# Learned estimates of DFT results for possibly hypothetical materials

* CaGeAgSn2 [I-4m2]: ML-DFT-r2SCAN electrical resistivity times electron mean free path (ρ·λ) for transport along the best axis 17.5 ×10⁻¹⁶ Ω m²
* P42/nmc ZrO2(100) on P4/mbm RbAlF4(001): ML-r2SCAN+rVV10 with HSE06 band edges conduction band offset E$_c$(film) − E$_c$(substrate) -2.10 eV